Estimates, from a fitted model

# ML-estimated forbidden gap [eV]; ML-estimated Youngs modulus [GPa]; ML-estimated low-frequency dielectric constant; ML-estimated bulk modulus [gigapascals]
I3PS3Sb2 1.9, 23.9, 28.8, 16.8
Sn0.24In0.76Bi2Te4 0.30, 44.1, 135, 35.2
ZnTlAsS3 2.2, 32.7, 17.2, 25.8
CdGaAsSe2S2 2.3, 43.5, 11.8, 31.3
Te0.05SnSe0.95 0.79, 46.3, 47.9, 34.2
Cd0.92Hg0.08Cr2Se4 1.2, 69, 12.2, 79
In0.6965Fe0.2985Se0.995B0.01 1.0, 43.1, 14.5, 37.2
LaTlSe2 1.9, 51, 19.8, 35.7
Pb2Ca3Cs14Br24 4.3, 17.0, 7.6, 12.6
InP0.98As0.02 1.3, 85, 12.6, 68
Mg0.5OSr0.5 5.8, 175, 12.0, 112
Sr2LaTaO6 4.6, 156, 29.4, 130
Na1.6K6.4ZrO6 3.9, 54, 10.9, 43.1
Cd3Hg2S3.6O0.4Se 1.3, 45.0, 13.6, 58
CuNiC3.6Sr0.4N4 2.5, 31.6, 5.1, 30.8
GaGe1.99LiSe6Si0.01 2.5, 41.4, 9.8, 30.8
LiIn0.27Ga0.73Te2 1.8, 32.0, 9.5, 30.2
Al2K3Cs6Ge6P13 1.7, 36.6, 10.8, 24.9
K3Sb2Ag3Te8 0.71, 23.8, 18.7, 21.3
Na0.26K0.74F 10.4, 47.0, 5.7, 35.0
BiYS2O 1.0, 86, 67, 71
Ag2Co2AsO3F7 2.4, 51, 7.6, 50
Ba2SiS2O2 4.5, 63, 12.9, 51
LiIn6BiTe11 0.76, 31.8, 21.2, 26.1
Sr3.75Ba1.25B3ClO9 5.5, 81, 9.8, 73
Cs3Sb0.78Bi1.22Cl9 2.8, 19.7, 11.9, 15.1
TlCaLiF6 6.0, 65, 7.9, 61
Ba3Ta2Cd0.99Mg0.01O9 4.3, 176, 40.3, 139
Sr0.04Ba0.96Se 3.5, 58, 11.2, 41.2
InAg1.75Sb5.75Se5.5S5.5 1.2, 37.4, 60, 31.6
Li0.6Ag5.4Sb4Pb3S16 1.6, 34.6, 25.8, 32.3
BiAgO2 2.1, 53, 18.5, 63